Surrogate-model predictions for known or invented materials:

Calculations on ML h-BN contacted by Nb2CS2 with ML-r²SCAN+rVV10 with HSE06 band edges (remark: this method failed a lab check) yield a φ_Bn of 3.98 eV. With ML-r²SCAN+rVV10 with HSE06 band edges, we obtain for monolayer ZrNCl on W(111) (remark: this method failed a lab check) a φ_Bn of -0.07 eV. Calculations on ML GeS contacted by NiAl(110) with ML-r²SCAN+rVV10 with HSE06 band edges (remark: this method failed a lab check) yield a φ_Bn of 1.15 eV. With ML-r²SCAN+rVV10 with HSE06 band edges, we obtain for ML Bi2Se3 contacted by Au(100) (remark: this method failed a lab check) a φ_Bn of -0.71 eV. Calculations on ML Bi2Te3 contacted by Cd(0001) with ML-r²SCAN+rVV10 with HSE06 band edges (remark: this method failed a lab check) yield a φ_Bn of -0.80 eV. Calculations on ML ZrS2 contacted by Mo(111) with ML-r²SCAN+rVV10 with HSE06 band edges (remark: this method failed a lab check) yield a φ_Bn of 0.53 eV. With ML-r²SCAN+rVV10 with HSE06 band edges, we obtain for monolayer ZrSe3 on PdBi2 (remark: this method failed a lab check) a φ_Bn of 0.41 eV. With ML-r²SCAN+rVV10 with HSE06 band edges, we obtain for ML PtSe2 contacted by Cd(10-10) (remark: this method failed a lab check) a φ_Bn of 0.68 eV. With ML-r²SCAN+rVV10 with HSE06 band edges, we obtain for ML PtTe2 contacted by As(0001) (remark: this method failed a lab check) a φ_Bn of 0.44 eV. With ML-r²SCAN+rVV10 with HSE06 band edges, we obtain for ML SnS contacted by TiN(110) (remark: this method failed a lab check) a φ_Bn of 1.05 eV. Calculations on ML PdS2 contacted by RuAl(110) with ML-r²SCAN+rVV10 with HSE06 band edges (remark: this method failed a lab check) yield a φ_Bn of 0.83 eV. Calculations on monolayer TiS3 on Au(110) with ML-r²SCAN+rVV10 with HSE06 band edges (remark: this method failed a lab check) yield a φ_Bn of 0.22 eV.